- a-FeTaCoC (atomic ratio Fe:Ta:Co:C = 63:16:13:8): ML-DFT-r2SCAN (remark: a learned potential made the glass) ρ 9.87 g cm⁻³
- amorphous As72Ga28 oxide: ML-r2SCAN+rVV10 (remark: a learned potential made the glass) ρ 4.16 g cm⁻³
- amorphous Ir49Bi28Zr23 oxide: ML-r2SCAN+rVV10 (remark: a learned potential made the glass) ρ 7.93 g cm⁻³
- a-CoTiB (atomic ratio Co:Ti:B = 49:38:13): ML-DFT-r2SCAN (remark: a learned potential made the glass) ρ 6.73 g cm⁻³
- non-crystalline Y$_{21.3}$Sr$_{9.8}$Hf$_{4.9}$La$_{4.9}$O$_{59}$: ML-r2SCAN+rVV10 (remark: a learned potential made the glass) ρ 5.57 g cm⁻³
- amorphous Lu2O3–B2O3 (67 mol% Lu2O3, 33 mol% B2O3): ML-r2SCAN+rVV10 (remark: a learned potential made the glass) ρ 7.52 g cm⁻³
- non-crystalline Si$_{19.7}$Al$_{10.9}$W$_{3.4}$O$_{66}$: ML-r2SCAN+rVV10 (remark: a learned potential made the glass) ρ 2.89 g cm⁻³
- amorphous Al27Ge10Te63: ML-r2SCAN+rVV10 (remark: a learned potential made the glass) ρ 4.88 g cm⁻³
- non-crystalline YSbTeS (atomic ratio Y:Sb:Te:S = 13:35:20:32): ML-r2SCAN+rVV10 (remark: a learned potential made the glass) ρ 5.01 g cm⁻³
- a-FeWCoP (atomic ratio Fe:W:Co:P = 41:12:12:35): ML-DFT-r2SCAN (remark: a learned potential made the glass) ρ 8.55 g cm⁻³
- non-crystalline Hf–Zr–O–N (28 at.% Hf, 6.1 at.% Zr, 61.3 at.% O and 4.6 at.% N): ML-r2SCAN+rVV10 (remark: a learned potential made the glass) ρ 8.89 g cm⁻³
- amorphous B55Si38N7 oxynitride with 14% N: ML-r2SCAN+rVV10 (remark: a learned potential made the glass) ρ 2.16 g cm⁻³
- non-crystalline Ge$_{13.1}$Sc$_{12}$Ti$_{10.2}$O$_{64.7}$: ML-r2SCAN+rVV10 (remark: a learned potential made the glass) ρ 4.03 g cm⁻³
- non-crystalline Hf–Zr–O–N (23.2 at.% Hf, 13 at.% Zr, 46.6 at.% O and 17.2 at.% N): ML-r2SCAN+rVV10 (remark: a learned potential made the glass) ρ 8.32 g cm⁻³
- amorphous Co60B34Ti6: ML-DFT-r2SCAN (remark: a learned potential made the glass) ρ 7.63 g cm⁻³
- amorphous Hf70Y25Si5 oxynitride with 8% N: ML-r2SCAN+rVV10 (remark: a learned potential made the glass) ρ 8.19 g cm⁻³